Estimates, from a fitted model

Columns: ML-estimated shear modulus [GPa]; ML-estimated Debye temperature θ_D [kelvin]
NiGe(BiO3)2 46 330
Sn3I [Pm-3m] 12 150
Co2InB2 100 490
Y2SiGe2O9 69 550
CuAlF6 42 470
Ga2SrGd2Te7 18 180
Ti9O16 80 680
Ni0.96Ag0.04F2 42 440
RuZn2Li2 32 310
NbRhBa4O8 51 340
Ti2TaMgCa6N9 64 500
Ni8K 57 370
Ti2Nb 25 230
GaNaSi2Te6 11 170
Mg0.5Hg0.5Se 15 180
CrI3O9 [R-3] 25 280